Estimated by a model fitted to DFT

## cubic Sc2O3 (Ia-3), Br on O's site next to Zr on Sc's site
ML-predicted hybrid DFT (HSE06) results
remark: shallow levels aren't counted
transition level ε(2+/0) measured from the VBM: 4.62 eV

## InGaZnO₄ (P2/m), indium-site scandium adjacent to gallium-site aluminum, modeled as an ordered alloy
ML-predicted hybrid DFT (HSE06) results
remark: shallow levels aren't counted
transition level ε(+/0) measured from the VBM: 0.03 eV

## monoclinic ZrO2 (P21/c), In on Zr's site next to interstitial N
ML-predicted hybrid DFT (HSE06) results
remark: shallow levels aren't counted
transition level ε(+/0) measured from the VBM: 2.29 eV

## 3C-SiC, copper in an interstitial position adjacent to carbon-site tin
ML-estimated hybrid DFT (HSE06) results
remark: shallow levels aren't counted
transition level ε(2+/+) measured from the VBM: 0.28 eV

## monoclinic HfO2 (P21/c), Re on Hf's site next to Sr on Hf's site
ML-hybrid DFT (HSE06) results
remark: shallow levels aren't counted
transition level ε(3-/4-) measured from the VBM: 5.6 eV

## α-Al₂O₃, aluminum-site strontium adjacent to aluminum-site sodium
estimated hybrid DFT (HSE06) results
remark: shallow levels aren't counted
transition level ε(2+/+) measured from the VBM: 0.28 eV

## β-Si₃N₄, silicon-site indium adjacent to silicon-site aluminum
ML-predicted hybrid DFT (HSE06) results
remark: shallow levels aren't counted
transition level ε(0/-) measured from the VBM: 0.61 eV

## wurtzite GaN (P63mc), F on N's site next to a vacancy of N
estimated hybrid DFT (HSE06) results
remark: shallow levels aren't counted
transition level ε(+/0) measured from the VBM: 2.98 eV

## 2H-WSe2 (P63/mmc), C on Se's site next to P on Se's site
ML-predicted hybrid DFT (HSE06) results
remark: shallow levels aren't counted
transition level ε(2-/3-) measured from the VBM: 1.43 eV

## periclase (MgO), oxygen-site nitrogen adjacent to oxygen-site carbon
estimated hybrid DFT (HSE06) results
remark: shallow levels aren't counted
transition level ε(+/0) measured from the VBM: 3.14 eV

## HfZrO₄ (Pc), zirconium-site scandium adjacent to oxygen-site nitrogen, modeled as an ordered alloy
ML-hybrid DFT (HSE06) results
remark: shallow levels aren't counted
transition level ε(3+/2+) measured from the VBM: 1.52 eV

## diamond cubic Si (Fd-3m), Bi on Si's site next to interstitial Cu
estimated hybrid DFT (HSE06) results
remark: shallow levels aren't counted
transition level ε(2+/+) measured from the VBM: 0.62 eV

## α-quartz SiO2 (P3221), S on O's site next to Sr on Si's site
estimated hybrid DFT (HSE06) results
remark: shallow levels aren't counted
transition level ε(+/0) measured from the VBM: 2.66 eV

## cubic Y2O3 (Ia-3), Si on Y's site next to Sr on Y's site
ML-estimated hybrid DFT (HSE06) results
remark: shallow levels aren't counted
transition level ε(0/2-) measured from the VBM: 4.94 eV

## monoclinic Ga₂O₃, oxygen-site phosphorus adjacent to oxygen-site nitrogen
estimated hybrid DFT (HSE06) results
remark: shallow levels aren't counted
transition level ε(4+/2+) measured from the VBM: 1.83 eV

## zincblende GaP (F4̄3m), beryllium in an interstitial position adjacent to gallium-site beryllium
ML-hybrid DFT (HSE06) results
remark: shallow levels aren't counted
transition level ε(+/-) measured from the VBM: 1.72 eV

## 2H-AlN, aluminum-site phosphorus adjacent to a nitrogen-on-aluminum antisite
ML-predicted hybrid DFT (HSE06) results
remark: shallow levels aren't counted
transition level ε(3-/4-) measured from the VBM: 5.45 eV